Values estimated by a neural network for known or invented materials:

amorphous Zr37Ti26Hf19Si18 oxide | ML-r²SCAN+rVV10 (remark: a learned potential made the glass) | formation energy: -3.45 eV/atom
a-Al0.67Ge0.27Zr0.06Ox | ML-r²SCAN+rVV10 (remark: a learned potential made the glass) | formation energy: -2.79 eV/atom
amorphous Si78Zr9Al8P5 oxide | ML-r²SCAN+rVV10 (remark: a learned potential made the glass) | formation energy: -3.00 eV/atom
a-Si:H (22 at.% H, 1.650 g/cm3) | ML-r²SCAN+rVV10 (remark: a learned potential made the glass) | formation energy: 0.29 eV/atom